Within ML-r2SCAN+rVV10, Na₂P₃ (Fmmm) is found to have an average sound velocity of 2.96 km s⁻¹.
Within ML-r2SCAN+rVV10 and r2SCAN, CdCN₄H₄ (P1̄) is found to have a summed IR intensity ΣI_IR of 5160 km/mol.
Within ML-r2SCAN, LaGaInGe (Pmmm) is found to have an E_coh with spin-orbit coupling of 3.68 eV per atom.
Within ML-r2SCAN+U, Ba₃Sr₅MnTi₇O₂₄ (Cm) is found to have an energy by which FM order is favored over the best competing order of -5 meV per magnetic atom.
Sr2Cu3ZnSn4 (P-4m2) was studied in ML-r2SCAN, where its dip reflectivity R_dip equals 41.6 %.
Mg₂RhCu₂Zn₅ (P4/mbm) was studied in ML-r2SCAN, where its Fermi-level density of states equals 0.307 per eV per atom.
C₅H₅BrNiN₃O₂ (I4mm) was studied in ML-r2SCAN+rVV10 shifted to the HSE06 gap, where its static index of refraction (electronic only) equals 1.80.
Within ML-r2SCAN, AgMg₃In₂ (C2/m) is found to have an ε2^inter(3 eV) of 6.49.
Within ML-r2SCAN, Sc₂Zr₂Zn (I4/mmm) is found to have a longitudinal wave velocity of 4.93 km s⁻¹.
Within ML-r2SCAN, Co2P (P4/nmm) is found to have an ε2^inter(1.5 eV) of 27.2.
Within ML-r2SCAN, CaCuAg₂ (Cmcm) is found to have a ratio of absorption cross-section to particle volume for a small sphere suspended in water at wavelengths of 400 to 700 nm of 32.4 μm²/μm³.
Within ML-r2SCAN+rVV10, amorphous Si47P16S37 (remark: a learned potential made the glass) is found to have a mean coordination number ⟨r⟩ of 3.2.